Estimates, from a fitted model

# ML-estimated Debye characteristic temperature [K]; ML-estimated formation enthalpy [eV/atom]; ML-estimated highest optical phonon frequency [cm⁻¹]
Rh0.2Pt0.8 = 258 0.03 190
Lu5I24 = 98.8 -1.06 190
FeB2Ir2 = 308 -0.25 660
La3(B3Ni4)2 = 435 -0.47 600
VFeBi = 269 0.02 250
Mo5P1.75B1.25 = 484 -0.46 580
ordered GdTe0.5S2.5 = 233 -1.49 380
CePbCo = 202 -0.42 210
Y3Al6Ge9Pd10Rh3 = 295 -0.79 350
Ga20.1Mo4S0.9 = 281 -0.19 340
Hg2Bi3S3Cl5 = 154 -0.70 330
Ga2Co = 411 -0.26 290
SrTaS2 = 309 -1.55 340
LaAg0.2Cu0.2Te2 = 204 -1.39 180
Sc1.8In0.2O3 = 637 -3.72 700
CeRh4Bi12 = 158 -0.26 180
Al3SiAg3 = 314 -0.05 360
LiBr0.5I0.5 = 213 -1.59 180
Mo7Hf3 [P63/mmc] = 341 -0.08 320
YCr2Si2 = 456 -0.52 400
Na2NiAs2 = 241 -0.44 310
MnOs2 = 411 -0.02 260
SrPd2O2 = 303 -1.43 570
Mg4Sn6Pd7 = 255 -0.68 250
Nb2N0.2As0.8C = 524 -0.76 660
Cd2Ge = 231 0.01 140
TaW2Si2 = 420 -0.36 480
Y2Rh14Si = 362 -0.31 310
ErIn2Ni = 259 -0.52 220
SiPt3 = 253 -0.59 360
Mn3Ge6Pt20 = 253 -0.46 240
NiSe0.8N0.2 = 289 -0.25 480